# ML estimates (not calculations)

According to ML-DFT (r2SCAN), the germanium–titanium anti-site defect pair in orthorhombic Zr2TiGe3 (Pnma, no. 62) (charge: 0) has a formation energy of a close antisite pair of 3.0 eV. At the ML-hybrid DFT (HSE06) level, monoclinic Rb2HgSnS4 (P2/c, no. 13) shows a predicted VBM–CBM gap of 2.8 eV.